Estimated by a model fitted to DFT

Cd(0001)/rock salt-type TiN(001) interface; ML-predicted r2SCAN+rVV10 (remark: this method has passed no lab check, and failed one on pairs that react); interfacial cleavage energy: 0.94 J/m²
hexagonal Pd$_2$Si(11$\bar{2}$1)/rhombohedral Zr$_3$O(10$\bar{1}$1) junction; ML-predicted r2SCAN+rVV10; work of separation (WoS): 3.35 J/m²